Surrogate-model predictions

InP (indium phosphide), pair made of potassium substituting for indium and sulfur substituting for phosphorus
functional: ML-HSE06
binding energy E_b for K_{In}⁰ + S_{P}⁺¹ → (K_{In}–S_{P})⁺¹ (positive = bound): 0.59 eV

monoclinic zirconia, pair made of lanthanum substituting for zirconium and phosphorus substituting for zirconium
functional: surrogate HSE06
remark: shallow levels aren't counted
charge-state transition level (+3/+2) referenced to the VBM: 0.17 eV

zinc blende silicon carbide, pair made of palladium substituting for silicon and beryllium at an interstitial site
functional: surrogate HSE06
binding energy E_b for E_F = E_v + E_g/2 (positive = bound): 2.29 eV

α-Al2O3 [R-3c], interstitial Co next to interstitial K
functional: surrogate HSE06
binding energy E_b for n-type limit, E_F = E_c (positive = bound): 0.69 eV

HfO2 (hafnium oxide) [Pca2_1, #29], pair made of tungsten substituting for hafnium and a hafnium vacancy
functional: ML-HSE06
binding energy E_b for W_{Hf}⁰ + V_{Hf}⁻⁴ → (W_{Hf}–V_{Hf})⁻⁴ (positive = bound): 0.19 eV

α-quartz SiO2 [P3221], Be on Si's site next to P on O's site
functional: ML-predicted HSE06
remark: shallow levels aren't counted
charge-state transition level (+2/+1) under the CBM: 6.26 eV

diamond (carbon), pair made of boron on a lattice site and copper at an interstitial site
functional: surrogate HSE06
binding energy E_b for B_{C}⁻¹ + Cu_{i}⁰ → (B_{C}–Cu_{i})⁻¹ (positive = bound): 0.32 eV

AlN (aluminum nitride), pair made of iron substituting for aluminum and tantalum substituting for aluminum
functional: ML-HSE06
binding energy E_b for Fe_{Al}⁻¹ + Ta_{Al}⁺² → (Fe_{Al}–Ta_{Al})⁺¹ (positive = bound): 1.45 eV

GaN (gallium nitride), pair made of arsenic substituting for gallium and silicon substituting for nitrogen
functional: ML-predicted HSE06
binding energy E_b for As_{Ga}⁺² + Si_{N}⁻¹ → (As_{Ga}–Si_{N})⁺¹ (positive = bound): 2.16 eV

β-Ga2O3 [C2/m], Ba on Ga's site next to C on O's site
functional: estimated HSE06
binding energy E_b for Ba_{Ga}⁻¹ + C_{O}⁰ → (Ba_{Ga}–C_{O})⁻¹ (positive = bound): -0.32 eV

rutile titanium dioxide, interstitial vanadium diffusion, doubly positive
functional: estimated r2SCAN
migration barrier: 1.52 eV

rutile germanium dioxide [P4_2/mnm, #136], pair made of a germanium vacancy and copper at an interstitial site
functional: ML-predicted HSE06
remark: shallow levels aren't counted
charge-state transition level (+1/−1) referenced to the VBM: 0.96 eV

zinc blende boron nitride, pair made of niobium substituting for boron and a native nitrogen interstitial
functional: ML-estimated HSE06
binding energy E_b for E_F = E_v + E_g/2 (positive = bound): 3.2 eV